Compound; Symmetry; System; Theory; Remark; Result
Sr(111) on MgF2(110) (rutile structure); -; -; ML-r2SCAN+rVV10; this method failed a lab check; work of separation 0.7 J/m²
BaRu2B2; Fddd; (111) surface; ML-RPBE; -; adsorption energy of C by RPBE 2.1 eV
Fm-3m Au(110)/Pnma SrGd2O4(001) stack; -; -; ML-r2SCAN+rVV10 with HSE06 band edges; "this method failed a lab check; 4f levels left out"; electron barrier 2.7 eV
Li10Ca6Mg9Ge10; P2/m, monoclinic; -; ML-r2SCAN meta-GGA; -; shear modulus 42 GPa
ordered In0.75Al0.25P; P-43m, cubic; silicon incorporated on the aluminum sublattice (Si_Al), Δμ at the growth limit of lowest defect ΔHf; ML-r2SCAN with HSE06 band edges; further charges may be stable; formation energy with Fermi level in mid gap 0.1 eV
Ce4Ag2Bi9; P3m1, trigonal; (0001) face; ML-r2SCAN+rVV10; -; surface energy 0.6 J/m²
K2CaMoWO8; Pnma, orthorhombic; -; ML-r2SCAN+rVV10; -; estimated band gap 4.5 eV
K2Na2Ag2SbP; Pmn21, orthorhombic; -; ML-HSE06 with spin-orbit coupling where it matters, averaged at 300 K, over all directions; -; mean hole mass in HSE06 0.7 mₑ
amorphous germanium-silicon-sulfur (38 at.% Ge, 21 at.% Si and 41 at.% S); -; -; ML-HSE06 hybrid DFT; a learned potential made the glass; estimated gap without tail states 2.0 eV
zinc orthostannate; I-42d, tetragonal; oxygen-site vacancy (V_O); ML-r2SCAN with HSE06 band edges; further charges may be stable; transition level above valence band (+1/0) 1.9 eV
V2AlC on AlAs(110); -; -; ML-r2SCAN with HSE06 band edges; this method failed a lab check; electron barrier 0.6 eV
InGaAs (In content 75%)/GaAsSb (Sb content 12.5%) heterojunction (substrate: InP(001)); -; -; ML-HSE06 + SOC; this method failed a lab check; hole barrier from the first layer into the second -0.2 eV
amorphous As34Se43Si23; -; -; ML-r2SCAN meta-GGA; a learned potential made the glass; static dielectric constant 8
a-Hf-Al-Zr-B-O (cation ratio Hf:Al:Zr:B = 75:11:8:6); -; -; ML-r2SCAN with HSE06's shift; "a learned potential made the glass; this method failed a lab check"; estimated Tauc gap 5.5 eV
LiYZn2S4; P-3m1, trigonal; -; ML-r2SCAN+rVV10 and PBEsol+U; -; static dielectric constant 14
SrScAsH2; Cmcm, orthorhombic; -; ML-r2SCAN meta-GGA; -; shear modulus 45 GPa
In0.5Al0.125Ga0.375As/Zn0.375Mg0.625Se0.875Te0.125 heterojunction (substrate: InP(001)); -; -; ML-HSE06 + SOC; this method failed a lab check; hole barrier from the first layer into the second 1.1 eV
Ba6In5B7Sb8As8; F-43m, cubic; antimony diffusion via vacancies, ion charge: -3, path: the easiest; ML-r2SCAN+rVV10 on a learned potential's paths; -; migration barrier 1.6 eV
BaLa2BiO6(O2); P2/m, monoclinic; -; ML-HSE06 hybrid DFT; -; estimated band gap 1.6 eV
Zn2SnGeN4; Pmn21, orthorhombic; -; ML-r2SCAN meta-GGA; -; mean lattice thermal conductivity with one isotope of each element at 300 K by the Boltzmann equation in r2SCAN 51 W/(m K)
Fm-3m Au(100)/P-4m2 InGaP2(001) [zincblende (100)] stack; -; -; ML-r2SCAN+rVV10 with HSE06 band edges; this method failed a lab check; electron barrier 1.1 eV
Tm6Pd2Al; Immm, orthorhombic; -; ML-DFT (PBEsol); -; resistivity at 300 K 185 μΩ cm
ZnTe/CdS heterojunction (substrate: GaP(001)); -; -; ML-HSE06 + SOC; this method failed a lab check; hole barrier from the first layer into the second 1.7 eV
NbTe3N6; P63/mcm; (11-24) surface; ML-r2SCAN meta-GGA; -; work function 4.6 eV